Estimates, from a fitted model

For each compound: ML-estimated Debye temperature θ_D [K]; ML-estimated atomic volume Ω [Å³/atom]; ML-estimated energy of formation [eV/atom]
ZrAs1.58Se0.351S0.039: 356 19.31 -1.09
Ga15Ir2S15: 309 20.1 -0.91
Eu3(CdSb2)2: 182 30.8 -0.86
LuSi5: 457 18.53 -0.19
Y5B2Sn: 303 23.5 -0.54
BiC2: 212 18.25 0.39
Na2Ge2Sb2O: 199 24.1 -0.64
Ba0.4Li0.6SbO3: 451 12.54 -2.12
Zr2Ni0.69Fe0.31: 228 18.72 -0.31
Pb0.33Sn0.67Se0.7Te0.3: 192 29.2 -0.42
tetragonal InSbSe2 (I4/mcm): 178 27.6 -0.41
YbRh2Pb20: 111 28.3 -0.11
Mo2Si: 540 14.34 -0.37
LaCd3: 193 25.1 -0.34
LuCo3Sb3As9: 340 18.79 -0.33
tetragonal ScAuAs2 (P4/nmm): 236 18.56 -0.69
LaCe2Zn2Cr2Ge8: 299 19.33 -0.54
BiInTe: 143 32.8 -0.26
PtAg4: 239 16.48 -0.02
TaGa2: 328 17.03 -0.21
CeMo2Si2C0.8Hf0.2: 388 16.18 -0.60
Nb0.75P0.25: 377 16.25 -0.69
GdIO4: 291 14.82 -1.94
SrNi13: 409 12.37 -0.05
WNi2B2: 481 9.41 -0.31
WPdAl: 369 14.82 -0.36
Ca3ZnPtO6: 438 12.22 -2.36
Sr2(Se2O5)(SeO3): 288 15.97 -1.86
CoAs0.16Sb0.84: 350 16.17 -0.21
LaNi2P1.1Ge0.9: 377 16.27 -0.91
NbNi2Ge: 235 13.13 -0.43
CeAlSi0.2Ge0.8: 367 22.4 -0.72